Estimated by a model fitted to DFT

compound; functional; remark; work per unit area to separate the interface into two free surfaces [J/m²]
orthorhombic ScSi(010)/cubic Li2Te(111); estimated r²SCAN+rVV10; this method failed a lab check: work of separation; 0.91
orthorhombic Sb2Se3(100)/orthorhombic SrZrO3(001); estimated r²SCAN+rVV10; -; 0.57
P63/mmc Dy(0001) on P63/mmc Hf(10-11); estimated r²SCAN+rVV10; -; 2.91
rock-salt TbTe(100)/cubic InP(100); estimated r²SCAN+rVV10; this method failed a lab check: work of separation; 1.27